Within ML-DFT (r2SCAN), CaRu2Bi3 (space group Cmcm, orthorhombic) is found to have a plasma energy of 2.8 eV.
Ta2Co5ZnSi2 (space group P4/mbm, tetragonal) was studied in ML-DFT (r2SCAN), where its plasma energy equals 2.5 eV.
Sc3NbW4 (space group P4/mmm, tetragonal) was studied in ML-DFT (r2SCAN), where its plasma energy equals 4.7 eV.
La2CoAgIn (space group P4/mmm) was studied in ML-DFT (r2SCAN), where its plasma energy equals 3.6 eV.
YScMo2C3 (space group Cm) was studied in ML-r2SCAN, from the Fermi surface, where its mean plasma frequency equals 2.7 eV.
Within ML-DFT (r2SCAN), Y2Ni4GeSi3 (space group P-4m2, tetragonal) is found to have a plasma energy of 4.9 eV.
Within ML-DFT (r2SCAN), La3Mg11 (space group Immm, orthorhombic) is found to have a plasma energy of 2.6 eV.
MgCo3Ru3P4 (space group P-6m2, hexagonal) was studied in ML-DFT (r2SCAN), where its plasma energy equals 2.2 eV.